# Machine-learning estimates for known or invented materials

Task: estimate the ML-r2SCAN result for amorphous Al61Sn22Ba17 oxide (remark: a learned potential made the glass).
Answer: ε(0) 10.7

Task: estimate the ML-r²SCAN with HSE06 band edges result for Al substituting for Ti in tetragonal ordered Zr₀.₇₅Ti₀.₂₅O₂ (space group I4̄2m) (remark: further charges may be stable).
Answer: (+1/0) thermodynamic transition level above the valence band edge 0.97 eV

Q: What does ML-r²SCAN+rVV10 give for non-crystalline Al-Mg-B-O (cation ratio Al:Mg:B = 63:30:7) (remark: a learned potential made the glass)?
A: The modulus of elasticity is 133 GPa.

Task: estimate the ML-HSE06 result for tetragonal Ca₆La₄In₂Bi₃Au₃₅ (space group P4/mmm).
Answer: estimated band gap 0.00 eV

Q: What does ML-r2SCAN give for the (102) surface of ZnIn2SiN4 (space group I-4)?
A: The specific surface energy is 1.87 J/m^2.

Q: What does ML-r²SCAN with HSE06 band edges give for Pm substituting for Ca in orthorhombic CaSc₂S₄ (space group Pnma) (remark: further charges may be stable; 4f levels left out)?
A: The (+1/0) thermodynamic transition level above the valence band edge is 2.24 eV.

Q: What does ML-r²SCAN+rVV10 give for a Fm3̄m CaS(100)/P4/nbm BaAl₂Te₄(100) stack (remark: this method failed a lab check)?
A: The ideal work of separation is 0.25 J/m^2.

Q: What does ML-r²SCAN with hybrid band edges give for a-Be₀.₅Ge₀.₅O₀.₉₁N₀.₃₉ deposited on GaN (remark: a learned potential made the glass; this method failed a lab check)?
A: The CBO (insulator − the semiconductor) is 1.47 eV.

Q: What does ML-r2SCAN give for a neutral Si vacancy in ZnSi3Ni3Ge (space group P1) (Si-rich)?
A: The defect formation enthalpy ΔH_f is 0.55 eV.

Task: estimate the ML-r²SCAN with HSE06 band edges result for the Hf₄CuSi₄/AlN(0001̄) interface (remark: this method failed a lab check).
Answer: Schottky barrier Φ_n 2.29 eV

Task: estimate the ML-r²SCAN+rVV10 result for Cu(111) on top of LiCl(110) (rock salt structure) (remark: this method failed a lab check).
Answer: ideal work of separation 0.54 J/m^2

Q: What does ML-r2SCAN give for Zr6Nb2AlSi3 (space group P42/n)?
A: The enthalpy of formation is -0.63 eV/atom.

Q: What does ML-r2SCAN give for monoclinic ordered Au₃In₀.₅Al₀.₅ (space group C2/m)?
A: The room-temperature resistivity is 12.1 μΩ cm.

Q: What does ML-r²SCAN+rVV10 with HSE06 band edges give for NiSi₂(111)/1L-InSe (remark: this method failed a lab check)?
A: The Schottky barrier Φ_n is 0.48 eV.

Task: estimate the ML-r2SCAN result for a dilute In dopant in cubic Ir (space group Fm3̄m).
Answer: solution energy E_sol (elemental solute reference) 0.51 eV

Task: estimate the ML-r2SCAN result for the IrGa/c-BN(001) interface.
Answer: γ_int 4.01 J/m^2

Task: estimate the ML-r2SCAN result for tetragonal Y₂FeAl₈ (space group P4/mmm) (remark: without LO-TO splitting).
Answer: highest Γ-point phonon frequency 362 cm⁻¹

Q: What does ML-r2SCAN give for the (20-21) surface of SrRh6As4 (space group P-6m2)?
A: The specific surface energy is 1.25 J/m^2.

Q: What does ML-r2SCAN give for triclinic Ca₃Sn₂B₂ (space group P1)?
A: The K_0 is 46.0 GPa.

Task: estimate the ML-r²SCAN+rVV10 result for non-crystalline Zr₂₄.₆Si₁₀.₆O₅₃.₈N₁₁ (remark: a learned potential made the glass).
Answer: modulus of elasticity 126 GPa

Q: What does ML-r2SCAN give for CsPt4Ge3 (space group Cmcm)?
A: The enthalpy of formation is -0.41 eV/atom.

Q: What does ML-r2SCAN give for tetragonal Na₅TbMo₄O₁₆ (space group I4₁/a)?
A: The electron effective mass is 4.8 m_e.

Task: estimate the ML-r²SCAN+rVV10 with HSE06 band edges result for As on Se's site in Ca3CdSe4 (space group Pm-3m) (in the growth that favours it most) (remark: further charges may be stable).
Answer: formation energy ΔE_f with the Fermi level at the center of the bandgap 1.29 eV

Task: estimate the ML-r2SCAN result for triclinic ordered Sc₂Si₀.₅Sn₀.₅ (space group P1).
Answer: enthalpy of formation -0.64 eV/atom